A fitted model's guesses for possibly hypothetical materials

Compound	Space group	System	Theory	Remark	Transition level ε(+1/0) measured from the VBM [eV]
ZnMoTeS6	P-421m	interstitial S	ML-r2SCAN+rVV10 with HSE06 band edges	further charges may be stable	0.6
Ca3SbN	P63/mmc	W on Sb's site	ML-DD-RSH-CAM	further charges may be stable	0.6
Na3CrTe4	P-43m	Cr on Na's site	ML-hybrid DFT (HSE06)	further charges may be stable	0.6
monoclinic Ca2BeAsP	C2/m, no. 12	calcium on the beryllium site	ML-r2SCAN+rVV10 with HSE06 band edges	further charges may be stable	0.0
monoclinic Ba2CaWO6	P21/c, no. 14	oxygen-site vacancy	ML-DD-RSH-CAM	further charges may be stable	5.0
Be2SnSiAs4	I-4	Pt on Be's site	ML-r2SCAN with HSE06 band edges	further charges may be stable	0.3
monoclinic Eu3Hf3P2N4O24	C2/m, no. 12	oxygen self-interstitial	ML-hybrid DFT (HSE06)	further charges may be stable	0.5
monoclinic BaHf2O5	C2/m, no. 12	tantalum incorporated on the hafnium sublattice	ML-DD-RSH-CAM	further charges may be stable	5.3
Y2Cr4O15	P21/c	C on O's site	ML-hybrid DFT (HSE06)	further charges may be stable	2.9
cubic ordered In0.25Ga0.75P	P-43m, no. 215	magnesium incorporated on the gallium sublattice	ML-r2SCAN with HSE06 band edges	further charges may be stable	0.0
orthorhombic Mg2GaSbN4	Pmn21, no. 31	aluminum incorporated on the magnesium sublattice	ML-DD-RSH-CAM	further charges may be stable	3.2
orthorhombic BaLu2O4	Pnma, no. 62	platinum incorporated on the oxygen sublattice	ML-hybrid DFT (HSE06)	further charges may be stable	2.2
monoclinic YAl7N8	Cm, no. 8	zirconium incorporated on the yttrium sublattice	ML-r2SCAN with HSE06 band edges	further charges may be stable	4.1
orthorhombic IrS2	Pnma, no. 62	chlorine incorporated on the sulfur sublattice	ML-hybrid DFT (HSE06)	further charges may be stable	1.0
MgPdO3	R-3	Pd vacancy	ML-hybrid DFT (HSE06)	further charges may be stable	1.2
cubic ordered ZnSe0.75S0.25	P-43m, no. 215	aluminum incorporated on the zinc sublattice	ML-hybrid DFT (HSE06)	further charges may be stable	2.6
triclinic K2Ag4S3	P-1, no. 2	cadmium incorporated on the silver sublattice	ML-hybrid DFT (HSE06)	further charges may be stable	1.0
monoclinic Ag2CdGeTeSe3	Cm, no. 8	bismuth incorporated on the tellurium sublattice	ML-hybrid DFT (HSE06)	further charges may be stable	0.2
spinel Y2MgSe4	-	selenium self-interstitial	ML-hybrid DFT (HSE06)	further charges may be stable	0.4
monoclinic HgV2O6	C2/m, no. 12	carbon incorporated on the oxygen sublattice	ML-hybrid DFT (HSE06)	further charges may be stable	2.2
CuGaTe2	I-42d	Mo on Cu's site	ML-DD-RSH-CAM	further charges may be stable	1.1
Li6Mg2SnSe6	R-3	Fe on Li's site	ML-r2SCAN+rVV10 with HSE06 band edges	further charges may be stable	1.6
triclinic Mg4TiN4	P-1, no. 2	nitrogen-site vacancy	ML-DD-RSH-CAM	further charges may be stable	2.9
rhombohedral MoS2	R3m, no. 160	rhenium incorporated on the molybdenum sublattice	ML-r2SCAN+rVV10 with HSE06 band edges	further charges may be stable	1.1
rhombohedral RbDyS2	R-3m, no. 166	bromine incorporated on the sulfur sublattice	ML-hybrid DFT (HSE06)	further charges may be stable; 4f levels left out	3.2
Sc2Si2O7	C2/m	interstitial O	ML-DD-RSH-CAM	further charges may be stable	2.7
Na2S	Fm-3m	Ni on Na's site	ML-r2SCAN with HSE06 band edges	further charges may be stable	1.9
ZnGaON	Pca21	Au on N's site	ML-DD-RSH-CAM	further charges may be stable	1.7
triclinic K2SiSe3	P-1, no. 2	phosphorus incorporated on the silicon sublattice	ML-hybrid DFT (HSE06)	further charges may be stable	1.5
hexagonal ZnSe	P63mc, no. 186	bromine incorporated on the selenium sublattice	ML-r2SCAN+rVV10 with HSE06 band edges	further charges may be stable	2.4
Sr7GeN6	Pbcn	N vacancy	ML-DD-RSH-CAM	further charges may be stable	2.5
orthorhombic ordered Hg0.5Zn0.5S	Pmn21, no. 31	hydrogen in an interstitial position	ML-hybrid DFT (HSE06)	further charges may be stable	1.5